Machine-learning estimates for materials that may not exist.

We ran ML-r2SCAN+rVV10 on Rh₄BaSb₁₂ (space group No. 204) and found that its electronic DOS at the Fermi energy is 0.491 per eV per atom.

When In₄PdRu₂ (space group No. 139) is calculated with ML-DFT-r2SCAN, the mean sound velocity v_m is 2.78 km/s.

When Y2O2Se (space group P-3m1) is calculated with ML-DFT-r2SCAN, the Debye temperature from the mean phonon frequency is 504 K.

When SnF3 (space group Fm-3m) is calculated with ML-r2SCAN with spin–orbit coupling, the hole-band spin splitting is 0.00 meV.

When ZnAuF₅ (space group No. 2) is calculated with ML-r2SCAN shifted to the HSE06 gap, the estimated blueshift of the absorption onset from the bandgap is 0.268 eV.

We ran ML-DFT-r2SCAN on Au₂Pd₆Ca (space group No. 12) and found that its elastic anisotropy (universal index) is 1.21.

When AgLi₅P₂ (space group No. 194) is calculated with ML-r2SCAN with spin–orbit coupling, the spin splitting of the conduction band is 0.0 meV.

When the (001) face of CuMg₂V₂O₈ (space group No. 2) (from the bulk band edges) is calculated with ML-DFT-HSE06, the EA is 4.99 eV.

We ran ML-r2SCAN+rVV10 on Os(0001) on WSi2(110) (molybdenum disilicide structure) (remark: this method failed a lab check) and found that its W_ad (capped at 2γ_metal) is 5.3 J m⁻².

When tetragonal MoO₂(101) on ZnO(0001)B, coincidence cell 2 is calculated with ML-r2SCAN+rVV10, the shortest distance across the interface is 1.91 angstrom.

When a neutral vacancy on the O sublattice in Ti₃PdO₇ (space group No. 11) (O-rich) is calculated with ML-DFT-r2SCAN, the change in total magnetic moment is 0.02 Bohr magnetons.

We ran ML-DFT-r2SCAN on Ta4AlB (space group P4/mcc) and found that its electronic DOS at the Fermi energy is 0.444 per eV per atom.